Wherever a method is named below, the value is a machine-learned estimate of what it would give, not a calculation or measurement. Some random noise has been added.

Turning to a defect pair in BN (P63/mmc) with an extra Ti atom between lattice sites next to Bi on the N sublattice, the ML-HSE06 binding energy (neutral pair relative to its separate neutral parts, positive if bound) amounts to about 0.5 eV.
Going by ML-r2SCAN, the relaxed separation energy per unit area for SiO2(101) (α-cristobalite structure) covered first with 1/4 ML of F and then with Rh(111) (remark: not checked against measurements) should be about 0.68 J/m2.
For an interstitial Al atom at the interface between TaRu and Si(111) (remark: an idealized interface), the dopant segregation energy (best interface site relative to the semiconductor interior, negative if the interface is preferred) expected from ML-r2SCAN is -2.4 eV.
Applied to Al at an interstitial site added to the vacancy-dopant cluster Be4V in Ge, ML-HSE06 gives the trapping energy (energy released when the neutral cluster binds one more neutral interstitial) as 3.7 eV.
The value we adopt for the ML-r2SCAN dopant segregation energy (positive if the dopant prefers the semiconductor interior to every interface site) of substitutional P on the Si site at the junction of RhSi and SiGe(110) (remark: an idealized interface) is -1.5 eV.
System: a defect pair in BAs (F-43m) with a single Ta atom replacing B next to S at a site normally held by As (remark: all defects neutral); functional: ML-HSE06; pairwise binding energy: 1.4 eV.
The ML-HSE06 value of the pair dissociation energy (energy needed to split the neutral pair into isolated neutral defects) for the nearest-neighbour pair of a substitutional Ga atom and an extra F atom between lattice sites in Ge is about 0.6 eV.
The ML-r2SCAN+rVV10 relaxed work of separation (impurity left on the energetically preferred surface) for the Sb(0001)/YB6(111) (calcium hexaboride structure) boundary decorated with an amount of Mg equivalent to 1.29 ML (remark: this method has passed no lab check, and failed one on pairs that react) is about 0.8 J/m2.
Based on ML-HSE06, the incremental interstitial binding energy for the Na interstitial held at a dopant-vacancy complex of composition TeV in Ge (Fd-3m) (remark: all defects neutral) is estimated at 1.2 eV.
Note on Sc at an interstitial site sitting between the Zr3Si2 (U3Si2 type) film and the Ge(110) surface (remark: an idealized interface): segregation energy (negative when the best interface site is more stable than a site inside the semiconductor) with ML-r2SCAN is -2.19 eV.
If you need the binding energy for the nearest-neighbour configuration of one N atom in place of a host Ge atom and B on the Si sublattice in SiGe, ordered as zinc blende (the real alloy is random) (remark: all defects neutral), ML-HSE06 gives 1.1 eV.
In the ML-r2SCAN+rVV10 description of TiN(001) deposited over O at a dose of 6.3e14 cm^-2 on TiSi-ended Ti5Si3(0001) (Mn5Si3 structure) (remark: this method has passed no lab check, and failed one on pairs that react), the impurity-modified work of separation is 1.30 J/m2.
The table lists the ML-HSE06 pairing energy (isolated neutral defects minus neutral pair, positive if bound) for one Zn atom in place of a host Si atom adjacent to Al on the Si sublattice in silicon as 0.66 eV.
ML-r2SCAN puts the solute segregation energy (energy with the dopant at its preferred interface site less that with it in the semiconductor) for Cr at an interstitial site at the interface of TiRh3 on SiGe(110) (remark: an idealized interface) at -1.57 eV.
The association energy (energy released on pairing, with all species neutral) for Bi substituting for As in the first coordination shell of Sn on the In sublattice in InGaAs2, according to ML-HSE06, is about 0.3 eV.
According to ML-r2SCAN, the work of separation after relaxation for Nb(110) deposited over Cl at an areal density of 13.1 nm^-2 on TiAl-ended Ti3AlN(111) (antiperovskite structure) (remark: not checked against measurements) equals 1.88 J/m2.
Our ML-HSE06 estimate of the capture energy (drop in energy on adding one neutral interstitial to the neutral cluster) for an extra Zn atom between lattice sites held at a vacancy whose nearest neighbours include one Ga in silicon is 4.59 eV.
